These calculated values have been blurred a little, so none is exact.

At the approximate r²SCAN level, the E(P site, 6th atomic layer of InP) − E(main interface site) for O in place of As or P at the interface of In0.5Ga0.5As on InP(001) (1.43×10¹⁴ per cm²) is about 0.0 eV.
The approximate HSE number for the ΔE vs. main interface site (Si site, atomic layer 1 of Si) of Sb in place of Ge or Si at the interface of Si0.75Ge0.25 on Si(110) (1.19×10¹⁴ per cm²) (remark: the alloy is an ordered stand-in) is about 0.0 eV.
Evaluating the ΔE (interstitial in Si bulk minus main interface site) for the F interstitial at the interface between the Si layer and the underlying Si₀.₇₅Ge₀.₂₅(001) (1.66×10¹⁴ cm⁻²) (remark: the alloy is an ordered stand-in) with approximate HSE gives about 0.03 eV.
The approximate r²SCAN data give the relative energy E_rel at the aluminum site in the 1st atomic plane of AlAs (main interface site taken as zero) for Zn replacing Al or Ga at the interface of AlAs grown on GaAs(001) (1.56×10¹⁴ cm⁻²) as about 0.09 eV.
For interstitial F at the In₀.₅Ga₀.₅As/InP(001) interface (1.43×10¹⁴ cm⁻²), the E(interstitial in InP bulk) − E(main interface site) at the approximate r²SCAN level of theory is 0.12 eV.
The approximate HSE number for the relative energy E_rel at the gallium site in the 1st atomic plane of GaAs (main interface site taken as zero) of Si replacing Al or Ga at the interface of Al₀.₂₅Ga₀.₇₅As grown on GaAs(001) (1.56×10¹⁴ cm⁻²) is 0.0 eV.
The approximate HSE result for the site energy when replacing silicon in the interior of Si₀.₅Ge₀.₅, with the main interface site taken as zero of beryllium substituted for germanium or silicon at the interface of Si₀.₅Ge₀.₅ grown on Si(111) (1.95×10¹⁴ cm⁻²) (remark: the alloy is an ordered stand-in) is 0.01 eV.
As for In in place of Ge or Si at the interface of Ge on Si(111) (1.95×10¹⁴ per cm²), the E(Ge site, 2nd atomic layer of Ge) − E(main interface site) with approximate r²SCAN comes out at -0.03 eV.
According to approximate r²SCAN, the ΔE vs. main interface site (Ge site, atomic layer 1 of Ge) for Zn_Ge or Zn_Si at the Si₀.₅Ge₀.₅/Ge(001) heterointerface (1.55×10¹⁴ cm⁻²) (remark: the alloy is an ordered stand-in) equals about 0.10 eV.
We consider S in place of P at the interface of In0.5Al0.5P on In0.5Ga0.5P(001) (1.55×10¹⁴ per cm²), for which the approximate r²SCAN energy at the P site in the second atomic layer of In₀.₅Al₀.₅P relative to the main interface site is -0.03 eV.
At the approximate HSE level, the relative energy (Si site in the 3rd Si atomic layer vs. main interface site) for Bi in place of Ge or Si at the interface of Si0.5Ge0.5 on Si(110) (1.19×10¹⁴ per cm²) (remark: the alloy is an ordered stand-in) is -0.1 eV.
The short answer is that the approximate r²SCAN site energy when replacing gallium in the interior of GaAs, with the main interface site taken as zero for Cd replacing Al or Ga at the interface of Al₀.₂₅Ga₀.₇₅As grown on GaAs(001) (1.56×10¹⁴ cm⁻²) is -0.05 eV.
System: the fluorine interstitial defect at the interface formed by Si₀.₅Ge₀.₅ on the (001) face of silicon (1.69×10¹⁴ cm⁻²) (remark: the alloy is an ordered stand-in); functional: approximate HSE; ΔE (interstitial in Si bulk minus main interface site): 0.0 eV.
What does approximate HSE give for the relative energy of the interface interstitial (main interface site as zero) of Cl as an interstitial at the interface of Ge on Si(110) (1.59×10¹⁴ per cm²) (remark: another sort of site lies lower)? about 0.0 eV.
